| crystal | space group | functional | electronic density of states at the Fermi level N(EF) [per eV per atom] |
|---|---|---|---|
| BaCaScGaSnO3 | P4/nmm | ML-r2SCAN | 0.104 |
| Zr3V3Sn10Bi2As3 | P4mm | ML-r2SCAN | 0.354 |